Surrogate-model predictions for materials that may not exist (not calculations):

[an ML model of the study of a defect (r2SCAN, against HSE06's band edges)] Ba4In6O13 [#45], H_i (remark: further charges may be stable): defect formation energy E_f (EF at midgap, most favorable chemical potentials) = 0.0 eV
[ML-PBEsol] Ti2Sc [#139]: shear modulus μ = 33 GPa
[ML-r2SCAN+rVV10] C [#194], Re at infinite dilution: E_sol relative to the pure solute element = 5.0 eV
[ML-r2SCAN] Re [P63/mmc], dilute Si solute: E_sol relative to the pure solute element = 0.0 eV
[ML-r2SCAN] Sr2BiAuO6 [#12], (1 0 -1) surface plane, from the bulk band edges: IP = 6.1 eV
[an ML model of a learned potential] non-crystalline Si–Mg–Sr–O (20.3 at.% Si, 15.1 at.% Mg, 4.4 at.% Sr and 60.2 at.% O): density = 2.8 g cm⁻³
[ML-r2SCAN0] CaHfTiO5 [#8]: static dielectric constant ε0 = 26
[ML-r2SCAN+U] Ca3Mn2Ir2O12 [P1] (remark: without LO-TO splitting): top zone-centre optical mode = 728 cm^-1
[ML-r2SCAN+rVV10] Sc3SrGe5 [#193], V_Ge^{0}, Ge-rich growth conditions: E_f = 0.6 eV
[ML-r2SCAN] non-crystalline SiNOH (atomic ratio Si:N:O:H = 38:23:6:33, mass density 2.206 g cm⁻³) (remark: a learned potential made the glass): zero-frequency dielectric constant = 6.7
[ML-r2SCAN] HfZr2O6 [Pca21]: bulk modulus K = 200 GPa
[ML-r2SCAN] Y2Ni3PtP4 [P-4m2]: formation enthalpy = -1.0 eV per atom
[ML-r2SCAN] Tc3Ni/a-HfO2 interface (remark: a learned potential made the glass): W_sep (unrelaxed) = 2.4 J/m2
[ML-r2SCAN] crystalline W3YN4 on amorphous Al2O3 with 4.5 O/nm² between them (remark: a learned potential made the glass; this method failed a lab check): effective work function of the metal on the dielectric = 4.4 eV
[ML-r2SCANh] Ag5Nb5WO18 [P3] (remark: without LO-TO splitting): top zone-centre optical mode = 938 cm^-1
[ML-r2SCAN+rVV10] Ba3La2Sb4 [#2], (-1 2 3) surface plane: IP = 3.5 eV